Surrogate-model predictions

Within ML-estimated HSE06, the Cu_i-Ni_i complex in hexagonal La2O3 (space group P-3m1) is found to have a binding energy (positive if they attract) (Fermi level at the conduction band's bottom) of 0.39 eV.

Interstitial H next to interstitial Ni in diamond cubic Si (space group Fd-3m) was studied in ML-HSE06, where its neutral binding energy equals 0.45 eV.